Properties predicted by machine learning for possibly hypothetical materials (not calculations)

ML-DFT-HSE06 run on Sn8Mo4O48NV7 [P1] finished: predicted bandgap = 4.04 eV